{"formula": "SbKrF7", "sg": "P21/c", "case": "at 300 K", "xc": "ML-r2SCAN meta-GGA", "isotopically pure lattice thermal conductivity [W m-1 K-1]": 0.6}
{"formula": "monoclinic Ag₂La₃LiSe₆", "sg": "C2/c", "xc": "ML-r²SCAN+rVV10", "direction-averaged phonon thermal conductivity of the isotopically pure crystal at 300 K from the Boltzmann transport equation with r2SCAN [W m-1 K-1]": 0.7}
{"formula": "rhombohedral Cl₂MgO₈", "sg": "R3̄c", "case": "at T = 300 K", "xc": "ML-r²SCAN+rVV10", "isotopically pure lattice thermal conductivity [W m-1 K-1]": 2.8}
{"formula": "NaTh2Si6N11", "sg": "Cmmm", "xc": "ML-r2SCAN meta-GGA", "direction-averaged phonon thermal conductivity of the isotopically pure crystal at 300 K from the Boltzmann transport equation with r2SCAN [W m-1 K-1]": 8}
{"formula": "orthorhombic AsLa₂O₇Sc", "sg": "Imma", "case": "at T = 300 K", "xc": "ML-r2SCAN meta-GGA", "isotopically pure lattice thermal conductivity [W m-1 K-1]": 4}
{"formula": "orthorhombic Ge₃In₈Se₂₀Si", "sg": "Ibam", "case": "at T = 300 K", "xc": "ML-r²SCAN+rVV10", "isotopically pure lattice thermal conductivity [W m-1 K-1]": 0.7}
{"formula": "monoclinic Ag₃La₃S₇Sb₄Se₅", "sg": "P2", "case": "at T = 300 K", "xc": "ML-r²SCAN+rVV10", "isotopically pure lattice thermal conductivity [W m-1 K-1]": 0.6}
{"formula": "ZnMnSe2", "sg": "I-42d", "case": "at 300 K", "xc": "ML-r2SCAN meta-GGA", "isotopically pure lattice thermal conductivity [W m-1 K-1]": 13}
{"formula": "tavorite-type FLiO₄PV", "case": "at T = 300 K", "xc": "ML-r²SCAN+U", "isotopically pure lattice thermal conductivity [W m-1 K-1]": 4}
{"formula": "tetragonal N₂SrZn₂", "sg": "I4₁/amd", "case": "temperature: 300", "xc": "ML-r2SCAN meta-GGA", "direction-averaged phonon thermal conductivity of the isotopically pure crystal at 300 K from the Boltzmann transport equation with r2SCAN [W m-1 K-1]": 5}
{"formula": "tetragonal CsNa₂S₆Si₂Tl", "sg": "P4cc", "case": "temperature: 300", "xc": "ML-r2SCAN meta-GGA", "direction-averaged phonon thermal conductivity of the isotopically pure crystal at 300 K from the Boltzmann transport equation with r2SCAN [W m-1 K-1]": 0.4}
{"formula": "triclinic As₄HgK₄Na₆", "sg": "P1", "xc": "ML-r²SCAN+rVV10", "direction-averaged phonon thermal conductivity of the isotopically pure crystal at 300 K from the Boltzmann transport equation with r2SCAN [W m-1 K-1]": 0.6}